Surrogate-model predictions

compound  symmetry  case  functional  remark  result
α-quartz germanium dioxide  -  K-on-Ge substitution adjacent to a Ga-on-Ge substitution (K_Ge–Ga_Ge)  ML-predicted HSE  shallow levels aren't counted  acceptor level (0/-1) below E_c 3.37 eV
CuAu-I ordered In0.5Ga0.5As  P-4m2  interstitial H adjacent to a Li-on-In substitution (H_i–Li_In), alloy in an ordered configuration  ML-HSE  -  binding energy of the complex for neutral defects (positive if bound) 1.57 eV
diamond cubic Si  Fd-3m  interstitial Cr next to interstitial Fe  estimated HSE  -  binding energy of the complex for (Cr_i-Fe_i)[0] formed from Cr_i[0] + Fe_i[0] (positive if bound) 0.56 eV
ZrO2  P42/nmc  S migration by the interstitial mechanism, tetragonal, charge 0  ML-estimated r²SCAN  -  migration barrier 0.97 eV
α-quartz SiO2  P3221  Mg on Si's site next to interstitial Cu  estimated HSE  shallow levels aren't counted  transition level (-1/-3) above E_v 7.49 eV
rutile titanium dioxide  P42/mnm  interstitial Ni adjacent to O on the Ti site (Ni_i–O_Ti)  ML-predicted HSE  shallow levels aren't counted  transition level (+4/+3) below E_c 2.65 eV
monoclinic hafnium oxide  P21/c  interstitial Cr adjacent to a Hf vacancy (Cr_i–V_Hf)  ML-predicted HSE  -  binding energy of the complex for (V_Hf-Cr_i)[-3] formed from V_Hf[-4] + Cr_i[+1] (positive if bound) 3.23 eV
wurtzite gallium nitride  -  Na-on-Ga substitution adjacent to a Li-on-Ga substitution (Na_Ga–Li_Ga)  surrogate HSE  -  binding energy of the complex for (Li_Ga-Na_Ga)[-4] formed from Li_Ga[-2] + Na_Ga[-2] (positive if bound) -1.87 eV
ordered Hf0.5Zr0.5O2  Pc  Hf vacancy adjacent to a Mg-on-Zr substitution (V_Hf–Mg_Zr), alloy in an ordered configuration  ML-estimated HSE  -  binding energy of the complex for (Mg_Zr-V_Hf)[-1] formed from Mg_Zr[-1] + V_Hf[0] (positive if bound) 1.19 eV
AlN  P63mc  Cl migration by the vacancy mechanism, wurtzite, on N's site, paired with a vacancy of N, charge -1  estimated r²SCAN  -  migration barrier 4.81 eV
Al2O3  C2/m  Te migration by the vacancy mechanism, θ-phase, on O's site, paired with a vacancy of O, charge +1  surrogate HSE  -  migration barrier 3.76 eV
monoclinic gallium oxide  -  interstitial Mn adjacent to a N-on-O substitution (Mn_i–N_O)  surrogate HSE  -  binding energy of the complex for neutral defects (positive if bound) 1.98 eV